ML-r²SCAN with hybrid band edges predicts that an a-Sr0.8B0.2O1.1 gate dielectric on 4H-SiC (remark: a learned potential made the glass; this method failed a lab check) has a conduction band offset (insulator relative to the semiconductor) of -0.3 eV. ML-r²SCAN with hybrid band edges predicts that amorphous Hf0.9Nb0.1O2.05 on 4H-SiC (remark: a learned potential made the glass; this method failed a lab check) has a conduction band offset (insulator relative to the semiconductor) of 0.5 eV. ML-r²SCAN with hybrid band edges gives an a-Ga0.9Nd0.1O1.5 gate dielectric on GaN (remark: a learned potential made the glass; this method failed a lab check; 4f levels left out) a conduction band offset (insulator relative to the semiconductor) of 0.6 eV. ML-r²SCAN with hybrid band edges predicts that an a-Si0.9Lu0.1O1.95 gate dielectric on GaN (remark: a learned potential made the glass; this method failed a lab check) has a conduction band offset (insulator relative to the semiconductor) of 3.8 eV.